Machine-learning estimates, not calculations

At the surrogate HSE06 level, barium at a hafnium site paired with rhenium at a hafnium site in monoclinic HfO2 shows a complex binding energy for total charge +1 of 1.8 eV.